Crystal & Method & n-type Schottky barrier [eV] \\
\hline
Mo (110) bonded to LaGaO3 (120) (orthorhombic perovskite type) & ML-r2SCAN+rVV10 with HSE06 band edges & 1.95 \\
W (110) bonded to ZnWO4 (010) (wolframite type) & ML-r2SCAN+rVV10 with HSE06 band edges & 0.36 \\
Ir (001) bonded to C (111) (diamond structure) & ML-r2SCAN+rVV10 with HSE06 band edges & 4.08 \\
CuPd (110) bonded to CaO (001) (rock salt type) & ML-r2SCAN+rVV10 with HSE06 band edges & 3.01 \\
Pd(111) on LaGaO3(120) (orthorhombic perovskite structure) & ML-r2SCAN+rVV10 with HSE06 band edges & 3.01 \\
Rh (111) bonded to Ca-terminated CaZrO3 (010) (orthorhombic perovskite type) & ML-r2SCAN+rVV10 with HSE06 band edges & 2.37 \\
AgMg (110) bonded to NaF (110) (rock salt type) & ML-r2SCAN+rVV10 with HSE06 band edges & 2.00 \\
In (101) bonded to LiTaO3 (11−20) (lithium niobate type) & ML-r2SCAN+rVV10 with HSE06 band edges & 0.92 \\